Machine-learning estimates, not calculations

crystal	method	remark	ideal work of separation [J m-2]
Y2BiO2(101) covered by Pt3Te4(0001)	ML-estimated r2SCAN+rVV10	-	0.83
boron arsenide (110) covered by Ti3AlN(110)	ML-estimated r2SCAN+rVV10	this method failed a lab check: work of separation	3.35